Ge/Si0.65625Ge0.21875Sn0.125 on Si0.4375Ge0.5625(001) | ML-HSE06+SOC (remark: this method failed a lab check) | valence band discontinuity ΔEv (positive if higher in Ge): 0.38 eV
amorphous 40.5Y2O3-41.3SiO2-18.3La2O3 (mol%) | an ML model of a learned potential | dens.: 4.87 g cm⁻³
Al2Ge2O7 (space group P1, #1) | ML-r2SCAN (remark: without LO-TO splitting) | ω_max(Γ): 959 cm⁻¹
TeSeO (space group P21/m, #11), F at the O position, under the most favorable growth conditions for the defect | ML-r²SCAN with HSE06 band edges (remark: further charges may be stable) | formation energy with the Fermi level at midgap: 0.22 eV
Tl3BSe3 (space group P21/m, #11), Be at the B position | ML-r²SCAN+rVV10 with HSE06 band edges (remark: further charges may be stable) | (−1/0) charge transition level above the VBM: 0.00 eV
LaCd (100) contact on trigonal Si3N4 (10-10) | ML-r²SCAN+rVV10 with HSE06 band edges (remark: this method failed a lab check) | ΦBn: 3.29 eV
Co2NiIr3 (space group Cmmm, #65) | ML-r2SCAN | plasma frequency ωp: 4.84 eV
film of crystalline HfWC2 on a-ZrO2 | ML-r2SCAN (remark: a learned potential made the glass; this method failed a lab check) | effective workfunction Φ_eff: 3.90 eV
NaLu6Sn2N9 (space group P-31m, #162), (2-1-12) surface | ML-r²SCAN+rVV10 | ionization potential: 3.83 eV
Bi4(P2Se6)3 (space group P-1, #2), F at the Se position, under the most favorable growth conditions for the defect | ML-r²SCAN+rVV10 with HSE06 band edges (remark: further charges may be stable) | formation energy with the Fermi level at midgap: 0.69 eV
Hf2Ge3Ag (space group P4mm, #99) | ML-r2SCAN | bulk modulus: 123 GPa
Cr3GeN (space group P-421m, #113), (001) surface | ML-r2SCAN | electron work function: 4.12 eV
NiPd2Te2 (space group P63/mmc, #194), (10-12) surface | ML-r²SCAN+rVV10 | electron work function: 4.81 eV
PbTiO3/K0.5Na0.5SbO3 on a (001) SrHf0.75Ti0.25O3 substrate | an ML model of a dielectric-dependent hybrid+SOC (remark: this method failed a lab check) | valence band discontinuity ΔEv (positive if higher in PbTiO3): 1.48 eV
Sr2AsO3N (space group Pnma, #62) | ML-r2SCAN | modulus of rigidity: 41.1 GPa
thallium(I) bromide (space group Cmcm, #63), (131) surface | ML-r²SCAN+rVV10 | surface energy: 0.27 J/m2